These calculated values have been blurred a little, so none is exact

When Pd_i migration in GeO2 in P4_2/mnm, No. 136 (rutile, q = +2) is calculated with approximate hybrid DFT (HSE06), the barrier to migration in the [0 0 1] direction is 1.03 eV. When a missing O atom paired with substitutional Si on the Al site in rhombohedral AlLaO3 is calculated with approximate hybrid DFT (HSE06), the association energy for Si_Al^{•} + v_O^{×} ⇌ (Si_Al-v_O)^{•} (energy released on pairing) is 0.18 eV. We ran approximate hybrid DFT (HSE06) on C in an interstitial position paired with a substitutional Bi impurity in c-Si (remark: the host may rearrange around Bi_Si–C_i(-1)) and found that its association energy for E_F at the CBM (energy released on pairing) is 0.63 eV. When substitutional C on the N site paired with substitutional Be on the Al site in wurtzite AlN in P6_3mc, No. 186 is calculated with approximate hybrid DFT (HSE06), the trap level E_t − E_v (-1/-2) is 3.09 eV. We ran approximate hybrid DFT (HSE06) on O in an interstitial position paired with a native C interstitial in 4H-SiC and found that its association energy for C_i^{•} + O_i^{×} ⇌ (C_i-O_i)^{•} (energy released on pairing) is 2.34 eV. We ran approximate hybrid DFT (HSE06) on substitutional Sn on the Hf site paired with substitutional Lu on the Hf site in monoclinic HfO2 and found that its association energy for Lu_Hf′ + Sn_Hf′′ ⇌ (Lu_Hf-Sn_Hf)′′′ (energy released on pairing) is -0.1 eV. When Sn_i migration in zinc selenide (ZnSe) in F-43m, No. 216 (zinc-blende, q = 0) is calculated with approximate DFT (r2SCAN), the barrier to long-range migration in three dimensions is 0.09 eV. When S on O's site next to a vacancy of Ga in beta-Ga2O3 in C2/m is calculated with approximate hybrid DFT (HSE06) (remark: S_O–v_Ga can rearrange into a lower defect; v_Ga can rearrange into a lower defect), the association energy for S_O^{×} + v_Ga^{×} ⇌ (S_O-v_Ga)^{×} (energy released on pairing) is 4.52 eV. We ran approximate DFT (r2SCAN) on Ti migration by the vacancy mechanism in Ni in Fm-3m (fcc, on Ni's site, paired with a vacancy of Ni) and found that its barrier to long-range migration in three dimensions is 1.54 eV. When substitutional Cu on the Ga site paired with substitutional C on the As site in zinc-blende GaAs is calculated with approximate hybrid DFT (HSE06), the trap level E_t − E_v (-2/-3) is 0.84 eV. When substitutional S on the O site paired with substitutional P on the Si site in α-quartz SiO2 is calculated with approximate hybrid DFT (HSE06), the association energy for neutral pair from neutral constituents (energy released on pairing) is 1.39 eV. We ran approximate hybrid DFT (HSE06) on a missing Al atom paired with substitutional F on the O site in alpha-Al2O3 in R-3c, No. 167 (remark: v_Al can rearrange into a lower defect) and found that its association energy for E_F at the CBM (energy released on pairing) is 0.77 eV. When Pt migration by the interstitial mechanism in La2O3 in P-3m1 (hexagonal, charge +2) is calculated with approximate DFT (r2SCAN), the migration barrier within the (0 0 1) plane is 1.66 eV. When substitutional Mg on the Zr site paired with substitutional Cl on the O site in monoclinic ZrO2 is calculated with approximate hybrid DFT (HSE06), the trap depth E_c − E_t (-1/-2) is -0.1 eV. When substitutional N on the O site paired with substitutional Al on the Zn site in wurtzite ZnO is calculated with approximate hybrid DFT (HSE06), the trap level E_t − E_v (+1/0) is 0.59 eV. When In migration by the interstitial mechanism in Y3Al5O12 in Ia-3d (garnet, charge +1) is calculated with approximate DFT (r2SCAN), the barrier to long-range migration in three dimensions is 0.73 eV. When O in an interstitial position paired with a substitutional Bi impurity in diamond-cubic Ge is calculated with approximate hybrid DFT (HSE06), the association energy for Bi_Ge^{•} + O_i^{×} ⇌ (Bi_Ge-O_i)^{•} (energy released on pairing) is -0.33 eV. When Ti migration by the interstitial mechanism in GaN in P63mc (wurtzite, charge +3, unpaired electrons: 1) is calculated with approximate DFT (r2SCAN), the migration barrier within the (0 0 1) plane is 1.56 eV. When a missing Zr atom paired with substitutional F on the O site in hafnium zirconium oxide (HfZrO4) in Pc, No. 7 (ordered alloy) is calculated with approximate hybrid DFT (HSE06) (remark: the host may rearrange around F_O–v_Zr(0); F_O–v_Zr can rearrange into a lower defect; the host may rearrange around v_Zr(-1); v_Zr can rearrange into a lower defect), the association energy for F_O^{•} + v_Zr′ ⇌ (F_O-v_Zr)^{×} (energy released on pairing) is 1.14 eV. We ran approximate DFT (r2SCAN) on Mo migration by the interstitial mechanism in Y2O3 in Ia-3 (bixbyite, charge +2, unpaired electrons: 2) (remark: If the spin changes on the way, to 4 unpaired electrons, the barrier in r2SCAN could be as low as 2.21 eV; If the spin changes on the way, to 4 unpaired electrons, the barrier in HSE06 could be as low as 2.28 eV) and found that its barrier to long-range migration in three dimensions is 2.9 eV.